Surrogate-model predictions

{"compound": "PdHg(110)/Ru7B3(0001) interface", "method": "estimated r2SCAN+rVV10", "work of separation per unit area [J m-2]": 2.9}
{"compound": "Al(111) on ZrSiO4(100)", "method": "estimated r2SCAN+rVV10", "remark": "this method failed a lab check: a work of adhesion's change between two substrates", "interface separation energy [J m-2]": 0.9}
{"compound": "MoSi2(001)/Ca4Sb2O(001) interface", "method": "estimated r2SCAN+rVV10", "remark": "this method failed a lab check: work of separation", "work of separation per unit area [J m-2]": 1.1}
{"compound": "P6/mmm YGa2(0001) on P21/m HfS3(001)", "method": "estimated r2SCAN+rVV10", "remark": "this method failed a lab check: work of separation", "work of separation per unit area [J m-2]": 2.7}